Values estimated by a neural network (not calculations)

La2SiAs (space group Cmcm) by ML-r2SCAN+rVV10 -> mean linear thermal expansion at 300 K 10 ppm/K
Al2Cu2Te3Se (space group C2), Cr incorporated on the Cu sublattice, in the growth environment that most promotes this defect by ML-r2SCAN+rVV10 with HSE06 band edges (remark: further charges may be stable) -> formation energy with Fermi level in mid gap 1.3 eV
BL Nb3SiSe6 by ML-r2SCAN+rVV10 (remark: this method failed a lab check) -> work of separation 0.36 J/m²
TaSn2 on CdZnTe2(001) by ML-r2SCAN meta-GGA -> interface energy 0.8 J/m²